Estimates from a network trained on simulations for possibly hypothetical materials (not first-principles results)

According to ML-r²SCAN, La2HfN2S2 (space group #62) has an average electron effective mass of 0.68 m_e.

At the ML-r2SCAN+U level, UCo2Si4Bi2O16 (space group #2) shows an average electron effective mass of 39 m_e.

According to ML-r²SCAN, SrLaCuSnO6 (space group #1) has an average electron effective mass of 2.56 m_e.

According to ML-HSE06 with spin-orbit coupling where it matters, over all directions, MgCd2NiO4 (space group #1) has an average electron effective mass of 0.29 m_e.

According to ML-r²SCAN, CrW2TeO12 (space group #1) has an average electron effective mass of 3.6 m_e.

According to ML-r2SCAN+rVV10, SbSeI (space group #1) has an average electron effective mass of 0.42 m_e.

According to ML-r2SCAN+U, Ba2LaWO6 (space group #14) has an average electron effective mass of 1.01 m_e.

At the ML-r²SCAN level, YH(CN2) (space group #11) shows an average electron effective mass of 1.11 m_e.

According to ML-r2SCAN+U, CsBa2NiO4 (space group #127) has an average electron effective mass of 15.0 m_e.

At the ML-r²SCAN level, DyZnAsO (space group #166) shows an average electron effective mass of 0.61 m_e.

At the ML-r²SCAN level, Ca2Mg5Ge8O22F2 (space group #2) shows an average electron effective mass of 0.42 m_e.

According to ML-r2SCAN+rVV10, RbPbI3 (space group Pm-3m) has an average electron effective mass of 0.212 m_e.

At the ML-r2SCAN+rVV10 level, Rb4LaMgNp2BiSe10 (space group #2) shows an average electron effective mass of 14.0 m_e.

According to ML-r²SCAN, Al3BC3 (space group #186) has an average electron effective mass of 0.52 m_e.

At the ML-r²SCAN level, LaPtF7 (space group #14) shows an average electron effective mass of 8.7 m_e.

According to ML-r2SCAN+U, CrTiNbO6 (space group P42nm) has an average electron effective mass of 1.75 m_e.

According to ML-r²SCAN, BaGeSi3O9 (space group #188) has an average electron effective mass of 0.53 m_e.

At the ML-r²SCAN level, K3CrO3F3 (space group #146) shows an average electron effective mass of 12.4 m_e.

At the ML-r2SCAN+rVV10 level, PtHg2Br2 (space group #12) shows an average electron effective mass of 0.44 m_e.

According to ML-r2SCAN+rVV10, RbDyCdTe3 (space group #166) has an average electron effective mass of 0.52 m_e.

At the ML-r²SCAN level, AgHfGe2O7 (space group #5) shows an average electron effective mass of 9.7 m_e.

According to ML-r²SCAN, CdAu2SiS4 (space group #122) has an average electron effective mass of 0.30 m_e.

According to ML-r2SCAN+rVV10, C7H9N2NaO6 (space group P-1) has an average electron effective mass of 7.2 m_e.

According to ML-r2SCAN+rVV10, C26H30N8NiS4 (space group #11) has an average electron effective mass of 11.4 m_e.

At the ML-r2SCAN+rVV10 level, Zn2H21C24N5O13 (space group #148) shows an average electron effective mass of 11.0 m_e.

At the ML-r2SCAN+U level, KBeUBr6 (space group P-31c) shows an average electron effective mass of 12.6 m_e.

According to ML-r2SCAN+rVV10, Si18H12N6O4Zn (space group C2) has an average electron effective mass of 1.86 m_e.

According to ML-r²SCAN, LiMgRhH6 (space group #215) has an average electron effective mass of 0.49 m_e.

At the ML-r²SCAN level, Sr2SbAlS5 (space group Cmc21) shows an average electron effective mass of 0.67 m_e.

At the ML-r2SCAN+U+rVV10 level, NaTlMn2Cl6 (space group #15) shows an average electron effective mass of 3.5 m_e.

According to ML-r2SCAN+rVV10, TlSnS2 (space group Pnma) has an average electron effective mass of 0.52 m_e.

According to ML-r²SCAN, Na2WPoO6 (space group R3) has an average electron effective mass of 1.57 m_e.